| Crystal | Symmetry | Functional | Electron effective mass [m_e] |
|---|---|---|---|
| SrLi2GeSeS3 | P1, #1 | ML-r²SCAN | 0.6 |
| MgZnAl4O8 | R3m, #160 | ML-r²SCAN | 0.4 |
| Na2SrGeSb2(PO4)6 | C2/m | ML-r²SCAN | 0.9 |
| KGaH4 | Cmcm, #63 | ML-r²SCAN | 0.7 |
| SrZnNi31Pd3O40 | R3, #146 | ML-r²SCAN | 5 |
| Li2Ga3Bi3Te5Se5 | Pmn2_1, #31 | ML-r2SCAN+rVV10 | 0.4 |
| MgNiGe2O6 | C2/c | ML-r²SCAN | 0.4 |
| Al2Si2O7 | C2/c | ML-r2SCAN+U+rVV10 | 0.4 |
| Ba2Tb2Sc2PdPtO10 | Cc, #9 | ML-r²SCAN | 5 |
| SrMn4Cr3W5F21 | P1, #1 | ML-r2SCAN+U | 4 |
| NaSbFe2O6(O2) | P1, #1 | ML-r2SCAN+U | 5 |
| Ba3ZnW2O9 | C2 | ML-r2SCAN+U | 2.0 |